This document contains no calculations or measurements, only machine-learned estimates of what each named method would give. Some random noise has been added.

Note that the ML-HSE06 binding energy (positive if they attract) (between neutral defects) for the Sc_Si–H_Si center in Si is 3.3 eV.
If you need the total neutral-cluster binding energy for a vacancy with one Mg and two Be on neighbouring lattice sites in Ge (germanium), ML-HSE06 gives 2.5 eV.
Next is the vacancy-dopant cluster Sn2AlV in α-germanium (remark: all defects neutral), where ML-HSE06 puts the total vacancy-dopant binding energy at 2.04 eV.
Entry for Al on Si's site next to Br on Si's site in diamond cubic Si (Fd-3m): ML-HSE06 binding energy of the complex (neutral defects, > 0 is attractive) = 1.87 eV.
Method: ML-HSE06; property: interstitial binding energy (relative to the existing neutral cluster and a distant neutral interstitial, positive if bound); structure: a vacant site bordered by two N in substitutional positions in silicon (Si) with an extra Cu atom between lattice sites attached; value: 2.72 eV.
The cluster binding energy (isolated neutral vacancy and dopants minus the neutral cluster) for the vacancy-centred Si2CV cluster in Ge, according to ML-HSE06, is about 0.0 eV.
The predicted pair binding energy (isolated defects minus complex) for neutral pair from neutral constituents for a Mn–Na defect pair (Mn_i–Na_Si) in silicon-I, using ML-HSE06, is 2.38 eV.
At the ML-HSE06 level, the total neutral-cluster binding energy for the vacancy-centred BNV cluster in Si is 3.3 eV.
For the trap binding energy (last interstitial only, all species neutral, positive if trapped) of interstitial Ni added to a dopant-vacancy complex of composition Zn3V in diamond-cubic Ge, ML-HSE06 yields 1.4 eV.
Q: What is the ML-HSE06 pair binding energy (> 0 is attractive) for neutral pair from neutral constituents for Te on Ge's site next to interstitial F in diamond-cubic Ge (Fd-3m)? A: about 1.73 eV.
In this work, the capture energy (drop in energy on adding one neutral interstitial to the neutral cluster) for a single Au interstitial bound to the vacancy-dopant cluster Sn3V in silicon-I at the ML-HSE06 level is about 3.3 eV.
Applied to the P3V complex in α-Ge after capturing the Zn_i defect, ML-HSE06 gives the interstitial detachment energy (cost of moving the added interstitial far from the cluster, all species neutral) as about 4.71 eV.
